# Estimates from a network trained on simulations for possibly hypothetical materials

| Formula | Symmetry | Case | Theory | Remark | Result |
|---|---|---|---|---|---|
| LiCu2Sn | Fm-3m | - | ML-r2SCAN | - | phonon-limited resistivity at 300 K 6.7 μΩ cm |
| PdP2O6 | Pmna | (102) surface plane, from the bulk band edges | ML-HSE06 | - | ionization energy 9.19 eV |
| Sr2YAg4AuS6 | P-1 | - | ML-r2SCAN | - | shear modulus 21.2 GPa |
| Ca(OH)Cl | Pnma | S_O, defect formation energy minimized over growth conditions | ML-r2SCAN with HSE06 band edges | further charges may be stable | formation energy with Fermi level in mid gap 1.80 eV |
| Ta4Nb3Ru | P4/mmm | - | ML-r2SCAN | - | bulk modulus 210 GPa |
| Zr4SiC3 | Cmcm | - | ML-PBEsol | - | formation energy -0.91 eV per atom |
| Ag(111) deposited on BaWO4(001) | - | - | ML-r2SCAN+rVV10 with HSE06 band edges | - | electron barrier 2.16 eV |
| Cd2Zr4O9F2 | C2/m | O_F | ML-HSE06 | further charges may be stable | transition level above valence band (0/-1) 1.08 eV |
| SnZn | P-6m2 | (0001) surface plane | ML-RPBE | - | adsorption energy of H by RPBE 0.43 eV |
| Cs2PbBr2Cl4 | I4/mmm | - | ML-r2SCAN+rVV10 | - | hole mass 1.87 m_e |
| Mg3Au/SiO2 stack | - | - | ML-r2SCAN | a learned potential made the glass; this method failed a lab check | effective work function 3.37 eV |
| Mg2BeGeTe4 | P3 | - | ML-G0W0 with spin-orbit coupling | - | predicted band gap 1.67 eV |